Machine-learning estimates, not calculations

Crystal	Symmetry	System	Method	Remark	Result
bixbyite Y2O3	-	substitutional P on the O sublattice diffusing with a O vacancy in charge state -1	estimated r2SCAN	-	rate-limiting migration barrier 3.01 eV
β-Si3N4	-	La substituting for Si next to a Cr_i interstitial	estimated HSE06	-	charge-conserving binding energy for La_Si(-1) + Cr_i(0) → La_Si–Cr_i(-1) 0.61 eV
4H-SiC	P63mc	O_C-Sc_Si complex	estimated HSE06	shallow levels aren't counted	position of the 0/-1 level above the VBM 2.76 eV
rhombohedral LaAlO3	R-3c	substitutional Nb on the La sublattice next to an O vacancy	surrogate HSE06	-	defect-pair binding energy for Nb_La(+1) + v_O(+2) → Nb_La–v_O(+3) 0.17 eV
zinc-blende InP	-	complex of F on the P site and Sn replacing an In atom	ML-predicted HSE06	-	binding energy (positive if they attract) (F_P(+2) + Sn_In(+1) → F_P–Sn_In(+3)) -0.7 eV
GaN	P63mc	Ni migration by the vacancy mechanism, wurtzite, on Ga's site, paired with a vacancy of Ga, charge -2	ML-predicted HSE06	-	diffusion barrier 2.47 eV
hexagonal La2O3	-	Cd_La-Sc_La pair	ML-predicted HSE06	shallow levels aren't counted	transition level for -1/-3 relative to the VBM 4.99 eV
wurtzite AlN	-	extra, interstitial chlorine atom beside tin substituting for aluminum	ML-estimated HSE06	shallow levels aren't counted	E_C − ε(0/-2) 0.79 eV
bixbyite In2O3	-	Li on In's site next to Sc on In's site	ML-estimated HSE06	-	reaction energy gain for Li_In(+1) + Sc_In(+1) → Li_In–Sc_In(+2) 0.51 eV
InGaZnO4	P2/m	Ca_In-V_Ga complex, an ordered alloy	ML-HSE06	-	energy lowering upon pairing, Ca_In(-1) + v_Ga(0) → Ca_In–v_Ga(-1) 0.31 eV
fluorite CaF2	-	one P atom in place of a host F atom and one Ag atom in place of a host Ca atom on neighbouring sites	estimated HSE06	shallow levels aren't counted	thermodynamic charge transition level (0/-1) from the valence band 4.5 eV
Hf0.5Zr0.5O2 in hafnia's polar orthorhombic form, with Hf and Zr in alternate (001) planes	-	interstitial Cu adjacent to Hf occupying one Zr site	ML-estimated HSE06	shallow levels aren't counted	energy of the -1/-2 transition above the valence band top 5.31 eV
bulk 2H-WS2	-	complex of As at a W site and Ge on the W site	ML-predicted HSE06	-	binding energy (attraction positive) for As_W(0) + Ge_W(0) → As_W–Ge_W(0) -0.01 eV
polar orthorhombic HfO2	-	Ba_Hf-Si_Hf pair	ML-HSE06	-	defect-pair binding energy for Ba_Hf(0) + Si_Hf(0) → Ba_Hf–Si_Hf(0) 1.92 eV
NiSi2	-	Ba_Si + V_Si complex, fluorite-type	ML-predicted r2SCAN	-	energy barrier for diffusion (excluding formation) 2.28 eV
θ-Al2O3	-	I substituting for O and the Na interstitial side by side	estimated HSE06	-	fixed-charge binding energy for I_O(-1) + Na_i(+1) → I_O–Na_i(0) 1.52 eV